These notes report only estimates from a machine-learned model of what the named methods would give, not calculations or measurements. Some random noise has been added.

We consider one In atom in place of a host Ge atom at the Ge(001) face beneath a layer of amorphous TiZrO4 (remark: an idealized interface; a learned potential made the glass), for which the ML-predicted r2SCAN segregation energy per dopant atom is -0.7 eV.
The minimum segregation energy (interface minus semiconductor interior, at the most favourable site) that ML-predicted r2SCAN assigns to a single Cl interstitial at an interface site in the Au (fcc)/Ge(001) stack (remark: an idealized interface) is -1.77 eV.
ML-predicted r2SCAN bulk-to-interface transfer energy (dopant energy at the best interface site minus that in the semiconductor) for the W (bcc)/Si(110) interface with interstitial S (remark: an idealized interface): -1.7 eV.
When S occupying one Si site sitting between the Mo3Si (A15) film and the SiGe(110) surface (remark: an idealized interface) is treated with ML-predicted r2SCAN, the segregation energy (final minus initial energy as the dopant leaves the semiconductor interior for the best interface site) is -2.4 eV.
Next is one W atom in an interstitial position at the boundary between Si(110) and a film of PtGe2 (remark: an idealized interface), where ML-predicted r2SCAN puts the minimum segregation energy (interface minus semiconductor interior, at the most favourable site) at -2.8 eV.
Method: ML-predicted r2SCAN; property: energy of segregation (dopant at the optimal interface site minus dopant in the semiconductor); structure: a single Hf interstitial at an interface site in the amorphous HfO2/Ge(001) stack (remark: an idealized interface; a learned potential made the glass); value: -7.40 eV.
Method: ML-predicted r2SCAN; property: interface segregation energy; structure: one Nb atom in an interstitial position at the interface of Cd on Si(111) (remark: an idealized interface); value: about -1.46 eV.
Here the interface segregation energy for Te on a host lattice site placed at the Cr-on-Si(001) interface (remark: an idealized interface) is given by ML-predicted r2SCAN as about -1.5 eV.
Density functional theory with ML-predicted r2SCAN puts the segregation energy (negative when the best interface site is more stable than a site inside the semiconductor) for the Sn-on-Si substitution at the Ti2Ga3/Si(001) interface (remark: an idealized interface) at 0.3 eV.
In the case of interstitial Au located at the Si(001)/amorphous HfSiO4 boundary (remark: an idealized interface; a learned potential made the glass), the segregation energy (dopant energy at the best interface site minus that inside the semiconductor) from ML-predicted r2SCAN is -0.8 eV.
For a system consisting of Ta at an interstitial site at the boundary between SiGe(001) and a film of HfMo2 (remark: an idealized interface), the ML-predicted r2SCAN interfacial segregation energy (energy at the preferred interface site, taking the semiconductor interior as zero) is about -3.2 eV.
ML-predicted r2SCAN | one vanadium atom in an interstitial position at the interface of GdSi2 (ThSi2 type) on Si(110) (remark: an idealized interface) | minimum segregation energy (interface minus semiconductor interior, at the most favourable site) | -2.5 eV
In this work, the segregation energy (minimum dopant energy over interface sites minus its energy within the semiconductor) for As occupying one Si site at the Si3Ge(001) face beneath a layer of amorphous Ta0.8B0.2O2.3 (remark: an idealized interface; a learned potential made the glass) at the ML-predicted r2SCAN level is -0.9 eV.
Estimated best-site segregation energy (interface minus semiconductor interior) for Be substituting for Si at the plane of contact between CaGe and Si(001) (remark: an idealized interface) (ML-predicted r2SCAN): about -0.8 eV.
